Rough figures, taken from calculations and perturbed at random.

The approximate r2SCAN meta-GGA data give the top of the highest hop in which the guest moves for diffusion of Sc-site Ti via Sc vacancies in bixbyite Sc2O3 (q = -2) as 2.96 eV.
For the conduction offset (film less substrate) for Y2MoO6(010) [C2/c] on top of Sr2Si(001) [Pnma], the approximate r2SCAN+rVV10 with HSE06 band edges value is -0.04 eV.
Checked the approximate HSE06 hybrid DFT binding energy (positive if they attract) (between neutral defects) for Ga substituting for Al next to C substituting for O in α-Al2O3 (R-3c, no. 167) and got 0.6 eV.
For a system consisting of La2TiO5(001) [Pnma] with an Ir(110) [Fm-3m] overlayer (remark: this method failed a lab check: work of separation), the approximate r2SCAN+rVV10 work of separation is about 2.34 J/m².
Applied to a vacancy on the O sublattice next to Cl substituting for O in monoclinic ZrO2 (P2_1/c, no. 14) (remark: Cl_O–v_O(+5) may not be converged), approximate HSE06 hybrid DFT gives the metastable transition level below conduction band (+5/+4) as 4.7 eV.
Using approximate r2SCAN meta-GGA, we find that the migration barrier (along [0 1 0]) for W hopping between interstitial positions in ordered crystalline InGaZnO4 (q = +4) (remark: In r2SCAN a form with the displaced host atom further from the guest, or the host further rearranged, lies up to 0.8 eV below the lowest compact form) is about 0.70 eV.
With exchange and correlation described by approximate r2SCAN meta-GGA, the top of the highest hop in which the guest moves for Pd migration by the vacancy mechanism in NiSi (Pnma, orthorhombic, on Ni's site, paired with a vacancy of Ni) is about 2.19 eV.
For the unrelaxed work of separation for amorphous Al2O3 covered by crystalline Ru3Be, with 4.5 O/nm² at the interface (remark: a learned potential made the glass), the approximate r2SCAN meta-GGA value is about 2.3 J/m².
